Properties predicted by machine learning (not simulated directly)

| crystal | theory | remark | work of separation [J/m²] |
|---|---|---|---|
| bilayer BiPSe3 | ML-r2SCAN+rVV10 | this method failed a lab check | 0.273 |
| bilayer NaYI4O12 | ML-r2SCAN+rVV10 | this method failed a lab check | 0.691 |
| bilayer VSe2Br2 | ML-r2SCAN+rVV10 | this method failed a lab check | 0.229 |
| bilayer LiSnTaO3F(OH) | ML-r2SCAN+rVV10 | this method failed a lab check | 0.595 |
| bilayer ThNI | ML-r2SCAN+rVV10 | this method failed a lab check | 0.277 |
| bilayer FeI2 | ML-r2SCAN+rVV10 | this method failed a lab check | 0.216 |
| bilayer ScPSe4 | ML-r2SCAN+rVV10 | this method failed a lab check | 0.249 |
| bilayer TiPSe3 | ML-r2SCAN+rVV10 | this method failed a lab check | 0.275 |
| bilayer TcTe2 | ML-r2SCAN+rVV10 | this method failed a lab check | 0.329 |
| bilayer HfSe3 | ML-r2SCAN+rVV10 | this method failed a lab check | 0.339 |
| bilayer LuSe3 | ML-r2SCAN+rVV10 | this method failed a lab check | 0.385 |
| bilayer FeBr2 | ML-r2SCAN+rVV10 | this method failed a lab check | 0.214 |
| bilayer CoSb2O3I2 | ML-r2SCAN+rVV10 | this method failed a lab check | 0.248 |
| bilayer SnSc2S4 | ML-r2SCAN+rVV10 | this method failed a lab check | 0.336 |
| bilayer TaNiTe5 | ML-r2SCAN+rVV10 | this method failed a lab check | 0.347 |
| bilayer HfSnTe4 | ML-r2SCAN+rVV10 | this method failed a lab check | 0.328 |
| bilayer GeSe2 | ML-r2SCAN+rVV10 | this method failed a lab check | 0.262 |
| bilayer Mn3Te4 | ML-r2SCAN+rVV10 | this method failed a lab check | 0.505 |
| bilayer AuI | ML-r2SCAN+rVV10 | this method failed a lab check | 0.262 |
| bilayer SnAs2S6 | ML-r2SCAN+rVV10 | this method failed a lab check | 0.250 |
| bilayer ZrI2 | ML-r2SCAN+rVV10 | this method failed a lab check | 0.250 |
| bilayer SbS2 | ML-r2SCAN+rVV10 | this method failed a lab check | 0.318 |
| bilayer BiCl3 | ML-r2SCAN+rVV10 | this method failed a lab check | 0.192 |
| bilayer Mg2Ga2Se5 | ML-r2SCAN+rVV10 | this method failed a lab check | 0.250 |